crystal & space group & method & cohesive energy [eV/atom] \\
\hline
NdAgS2 & P41212 & ML-r2SCAN & 4.73 \\
La2GeSi3 & P4/mmm & ML-r2SCAN & 4.85 \\
Mg$_{4}$Cu$_{3}$Sn & R$\bar{3}$m, #166 & ML-r2SCAN & 2.78 \\
thorium oxyselenide & P4/nmm, #129 & ML-r2SCAN & 6.94 \\
TaV$_{5}$Mo$_{2}$ & I4/mmm, #139 & ML-r2SCAN & 5.37 \\
Ca5Sb2PSe & P4/mmm & ML-r2SCAN+rVV10 & 3.93 \\
ScZr$_{2}$Pd & P4/mmm, #123 & ML-r2SCAN+rVV10 & 5.49 \\
Mg4AgIn5 & P4/mmm & ML-r2SCAN & 2.23 \\